Properties predicted by machine learning for possibly hypothetical materials (not simulated directly):

We ran ML-DFT (r2SCAN) on Ca₃ZnSnIrPd₁₀ in #38 and found that its T_vis of a 10 nm film is 25.3 %.
We ran ML-DFT (r2SCAN) on ordered Mg₁.₅Zn₀.₅Pt in #65 and found that its T_vis of a 10 nm film is 28.1 %.
When CaErC2Br in P42/mmc is calculated with ML-DFT (r2SCAN), the T_vis of a 10 nm film is 78.7 %.
We ran ML-DFT (r2SCAN) on PdRh2Te2 in P-4 and found that its T_vis of a 10 nm film is 23.4 %.
When HfAg₇H₁₆ in #160 is calculated with ML-DFT (r2SCAN), the T_vis of a 10 nm film is 69.2 %.
When La₄SrGa₂ in #65 is calculated with ML-DFT (r2SCAN), the T_vis of a 10 nm film is 25.1 %.
We ran ML-DFT (r2SCAN) on SrLaFe₄As₂ in #187 and found that its T_vis of a 10 nm film is 33.0 %.
We ran ML-DFT (r2SCAN) on Y₃PdAg₂ in #123 and found that its T_vis of a 10 nm film is 55.3 %.